Values estimated by a neural network for known or invented materials (not simulated directly)

With ML-r²SCAN, we obtain for rhombohedral Ba₃ZrNiO₆ [R-3, no. 148] an estimated E_g of 2.75 eV. With ML-r2SCAN+rVV10 with HSE06 band edges, we obtain for a Sb vacancy in monoclinic Sr₆Sb₂AsN [P2₁/c, no. 14] (remark: further charges may be stable) a (+/0) charge transition level above the VBM of 1.42 eV. With ML-r²SCAN, we obtain for monoclinic Mg₈Au₂Ga(131) [C2/m, no. 12] a WF of 3.83 eV. Calculations on Pt₈₂Co₁₁B₇ metallic glass (at.%) with ML-r²SCAN (remark: a learned potential made the glass; the modulus is about 15% above a fully relaxed glass's) yield an elastic modulus (E) of 109 GPa. With ML-r2SCAN+rVV10 with HSE06 band edges, we obtain for the monolayer HfSe₂/VTe₂ interface (remark: this method failed a lab check) a Schottky barrier Φ_n of 0.27 eV. With ML-r²SCAN, we obtain for amorphous Mn59Al33Si8 oxide (remark: a learned potential made the glass) an estimated band gap E_g including band-tail states of 2.37 eV. Calculations on Cu₅₂Ti₄₈ metallic glass (at.%) with ML-r²SCAN (remark: a learned potential made the glass; the modulus is about 15% above a fully relaxed glass's) yield an elastic modulus (E) of 96 GPa. Calculations on I4/mmm Bi2O2Te(103) on Pbcm TlF(001) with ML-r2SCAN+rVV10 (remark: this method failed a lab check) yield a separation work of 0.54 J m⁻². Calculations on P63/mmc SrCuAs(10-10) on Immm RbO(011), fit 3 with ML-r2SCAN+rVV10 with HSE06 band edges yield a VBO (SrCuAs − RbO) of 1.14 eV. With ML-r²SCAN, we obtain for tetragonal Cu₁₄InGa [P4/mmm, no. 123] a plasma energy of 7.72 eV. Calculations on the Rh_Zn–Zn_Rh double antisite in orthorhombic CaRhZn [Imma, no. 74] (charge: 0) with ML-r²SCAN yield an energy cost of swapping two nearby atoms of 0.83 eV. With ML-r2SCAN+rVV10, we obtain for orthorhombic CaLu₃Sc₂Sb₂ [Pnma, no. 62] an estimated E_g of 0.00 eV. Calculations on monolayer PtSe2 on PtTe with ML-r2SCAN+rVV10 with HSE06 band edges (remark: this method failed a lab check) yield a Schottky barrier Φ_n of 0.84 eV. With ML-r2SCAN with HSE06 band edges, we obtain for a Nb₅Sb₄/c-BN (001) Schottky junction (remark: this method failed a lab check) a Schottky barrier Φ_n of 3.25 eV. With ML-r²SCAN, we obtain for orthorhombic Na₃LaMo₂N₆ [Pmn2₁, no. 31] a low-frequency dielectric constant of 12.9. With ML-r2SCAN+rVV10, we obtain for a-(SiO₂)₀.₉₆₄(Na₂O)₀.₀₃₆ (remark: a learned potential made the glass) an elastic modulus (E) of 67 GPa.